| crystal | symmetry | case | theory | result |
|---|---|---|---|---|
| SrSm3YGa2Pd8 | Pmn21 | (001) surface | ML-RPBE | OH adsorption energy (RPBE) -1.44 eV |
| Hf18Te17 | P4mm | (100) surface | an ML model of the study of adsorption in HSE06+D4 (starting from r2SCAN's structures) | S* adsorption energy ΔE_ads (hybrid DFT, HSE06+D4) -2.90 eV |
| RbLaCu₂F₈ | P2, monoclinic | (001) surface plane | an ML model of the study of adsorption in HSE06+D4 (starting from r2SCAN's structures) | H* adsorption energy ΔE_ads (hybrid DFT, HSE06+D4) -0.31 eV |
| NiGaP | F4̄3m, cubic | (100) surface plane | an ML model of the study of adsorption in HSE06+D4 (starting from r2SCAN's structures) | Cl* adsorption energy ΔE_ads (hybrid DFT, HSE06+D4) -1.09 eV |
| Hf₄SiC₃ | P6₃/mmc, hexagonal | (101̄3) surface plane | an ML model of the study of adsorption in HSE06+D4 (starting from r2SCAN's structures) | O* adsorption energy ΔE_ads (hybrid DFT, HSE06+D4) -2.84 eV |
| Zr₄SnB₂N₂ | P6₃mc, hexagonal | (112̄0) surface plane | ML-RPBE | CH₃ adsorption energy (RPBE) -0.04 eV |
| Ca₆Bi₂NS | Fm3̄m, cubic | (100) surface plane | an ML model of the study of adsorption in HSE06 (starting from r2SCAN's structures) | E_ads(O) from HSE06 -2.15 eV |
| Ni2AgSi6 | Immm | (101) surface | ML-RPBE | CO adsorption energy (RPBE) -0.26 eV |